Estimates, from a fitted model

For each compound: ML-estimated transverse acoustic velocity [km s⁻¹]; ML-estimated thermal conductivity κ [W/(cm K)]; ML-estimated bulk modulus K [gigapascals]
TmTaO₄ is 2.87 0.0288 169
Ag₃Sb₀.₅₆Sn₀.₄₄S₄ is 1.55 0.00335 41.8
Ti₀.₈₃₆Nb₀.₂₁₄₃Sc₀.₀₁₃₇Al₀.₉₃₆ is 4.12 0.201 117
Mn₂.₅Fe₀.₀₆Si₀.₅P₀.₉₄ is 3.53 0.0363 127
RbCdI₃ is 1.21 0.00372 14.9
GdFeTi is 2.09 0.090 70
Ce₀.₉₉Bi₀.₀₁Co₁.₈₃As₂ is 2.76 0.0451 91